Wherever a method is named below, the value is a machine-learned estimate of what it would give, not a calculation or measurement. Some random noise has been added.

Surrogate HSE06 | one Mo atom in place of a host Zn atom and Bi at a site normally held by O side by side in wurtzite ZnO | pairing energy (isolated neutral defects minus neutral pair, positive if bound) | 1.9 eV
Going by surrogate HSE06, the binding energy (neutral pair relative to its separate neutral parts, positive if bound) for the 1NN complex of the Au interstitial with the Zn interstitial in SiGe, ordered as zinc blende (the real alloy is random) should be 1.2 eV.
Surrogate r2SCAN puts the relaxed separation work (lower of the values for leaving the impurity on the film or on the substrate) for rock salt-type TaN(001) coated with Ir(111), with an amount of Cl equivalent to 0.80 ML at the boundary (remark: not checked against measurements) at about 0.31 J/m².
Going by surrogate HSE06, the pair binding energy (energy of the isolated neutral defects minus that of the neutral pair) for β-Si3N4 with a single Au interstitial sitting right next to the P-on-N substitution should be about 0.8 eV.
[surrogate HSE06] The sequential binding energy (energy with which the preformed neutral cluster holds one further neutral interstitial) for Mn at an interstitial site held at a vacancy decorated with one C on adjacent substitutional sites in Si is 4.2 eV.
Here the separation energy per unit area (after relaxation, impurity kept on the side that minimizes the energy) for the Ru(0001)/SrF2(111) (fluorite structure) stack with 10.4 atoms of Ti per square nanometre between the layers (remark: this method failed a lab check: a work of adhesion's change between two substrates) is given by surrogate r2SCAN+rVV10 as 1.3 J/m².
Result for the 1NN complex of an extra Al atom between lattice sites with a single Au atom replacing Ge in SiGe (F-43m), surrogate HSE06 level, neutral complex binding energy: 2.6 eV.
We report the surrogate r2SCAN segregation energy (dopant energy at the best interface site minus that inside the semiconductor) for HfSn on Si(001) with Zn on a host lattice site at the interface (remark: an idealized interface) as -1.61 eV.
In this work, the neutral complex binding energy for the nearest-neighbour configuration of a single La atom replacing Ge and a single Au atom replacing Si in SiGe at the surrogate HSE06 level is about 1.73 eV.
The value we adopt for the surrogate r2SCAN interfacial work of separation (both surfaces relaxed, impurity retained by the one that binds it more strongly) of the Co(0001)/α-cristobalite-type SiO2(101) interface with 2.4e14 Si atoms per square centimetre (remark: not checked against measurements) is about 0.0 J/m².
